Output of a DFT surrogate (not calculations)

ML-r²SCAN+rVV10 with HSE06 band edges run on monolayer ZrSe2/Zr(0001) interface (remark: this method failed a lab check) finished: electron barrier height = 0.32 eV
ML-r²SCAN+rVV10 with HSE06 band edges run on monolayer ZrNCl/Ta(111) interface (remark: this method failed a lab check) finished: electron barrier height = -0.14 eV
ML-r²SCAN+rVV10 with HSE06 band edges run on monolayer ZrNCl/NbSe2 interface (remark: this method failed a lab check) finished: electron barrier height = 1.13 eV
ML-r²SCAN+rVV10 with HSE06 band edges run on monolayer PbI2/TiN(110) interface (remark: this method failed a lab check) finished: electron barrier height = 0.61 eV
ML-r²SCAN+rVV10 with HSE06 band edges run on monolayer PdSe2/Ag(111) interface (remark: this method failed a lab check) finished: electron barrier height = 0.72 eV
ML-r²SCAN+rVV10 with HSE06 band edges run on monolayer PtTe2/V(110) interface (remark: this method failed a lab check) finished: electron barrier height = 1.06 eV
ML-r²SCAN+rVV10 with HSE06 band edges run on monolayer HfSe2/Cu3Au(111) interface (remark: this method failed a lab check) finished: electron barrier height = 0.19 eV
ML-r²SCAN+rVV10 with HSE06 band edges run on monolayer WSSe (S side down)/HfSiS interface (remark: this method failed a lab check) finished: electron barrier height = 0.79 eV
ML-r²SCAN+rVV10 with HSE06 band edges run on monolayer PbI2/Pd(110) interface (remark: this method failed a lab check) finished: electron barrier height = 0.88 eV
ML-r²SCAN+rVV10 with HSE06 band edges run on monolayer WSi2N4 on IrO2(110) (remark: this method failed a lab check) finished: electron barrier height = 2.16 eV
ML-r²SCAN+rVV10 with HSE06 band edges run on monolayer SnSe on NiSi2(110) (remark: this method failed a lab check) finished: electron barrier height = 0.92 eV
ML-r²SCAN+rVV10 with HSE06 band edges run on monolayer SnS on Zn(0001) (remark: this method failed a lab check) finished: electron barrier height = 0.89 eV
ML-r²SCAN+rVV10 with HSE06 band edges run on monolayer PbI2/PdTe2 interface (remark: this method failed a lab check) finished: electron barrier height = 0.51 eV
ML-r²SCAN+rVV10 with HSE06 band edges run on monolayer arsenene/Pd(110) interface (remark: this method failed a lab check) finished: electron barrier height = 0.98 eV
ML-r²SCAN+rVV10 with HSE06 band edges run on monolayer WSSe (Se side down)/NiAl(110) interface (remark: this method failed a lab check) finished: electron barrier height = 1.08 eV
ML-r²SCAN+rVV10 with HSE06 band edges run on monolayer PbI2/Co(10-10) interface (remark: this method failed a lab check) finished: electron barrier height = -0.10 eV
ML-r²SCAN+rVV10 with HSE06 band edges run on monolayer BiOBr/As(0001) interface (remark: this method failed a lab check) finished: electron barrier height = -0.14 eV
ML-r²SCAN+rVV10 with HSE06 band edges run on monolayer BiOBr/NbN(100) interface (remark: this method failed a lab check) finished: electron barrier height = -0.77 eV
ML-r²SCAN+rVV10 with HSE06 band edges run on monolayer phosphorene/NiTe2 interface (remark: this method failed a lab check) finished: electron barrier height = 0.72 eV
ML-r²SCAN+rVV10 with HSE06 band edges run on monolayer BiOCl/In(101) interface (remark: this method failed a lab check) finished: electron barrier height = -0.31 eV
ML-r²SCAN+rVV10 with HSE06 band edges run on monolayer BiOI/Ag(111) interface (remark: this method failed a lab check) finished: electron barrier height = -0.57 eV
ML-r²SCAN+rVV10 with HSE06 band edges run on monolayer WSe2 on TiS2 (remark: this method failed a lab check) finished: electron barrier height = 1.91 eV
ML-r²SCAN+rVV10 with HSE06 band edges run on monolayer α-In2Se3 (octahedral In down) on ZrSiS (remark: this method failed a lab check) finished: electron barrier height = -0.18 eV
ML-r²SCAN+rVV10 with HSE06 band edges run on monolayer MoSi2N4/NiTe2 interface (remark: this method failed a lab check) finished: electron barrier height = 0.95 eV